Surrogate-model predictions

[ML-estimated HSE06] bixbyite Sc2O3, one Sc atom in an interstitial position with substitutional C on the O site as its nearest neighbour: association energy for C_O(-2) + Sc_i(+3) → C_O–Sc_i(+1) = 3.32 eV
[estimated HSE06] m-HfO2, interstitial Co atom directly beside a single N atom replacing O (remark: shallow levels aren't counted): ε(-1/-2) − E_V = 5.27 eV
[estimated HSE06] monoclinic ZrO2, Cl_O-S_O pair: binding energy of the 0 complex = 0.38 eV
[surrogate HSE06] ZnTe in F-43m, diffusing Mo interstitials [+3], zinc-blende: energy barrier for diffusion (excluding formation) = 1.47 eV